# Neural-network predictions

formula	symmetry	case	method	remark	result
Ti2Rh6H	Fm-3m, no. 225	neutral rhodium vacancy (V_{Rh}), in the rhodium-rich limit	ML-r²SCAN	-	energy of formation 2.0 eV
non-crystalline Nb0.62Si0.38O2.31	-	-	ML-r2SCAN+rVV10	a learned potential made the glass	volumetric mass density 3.4 g/cc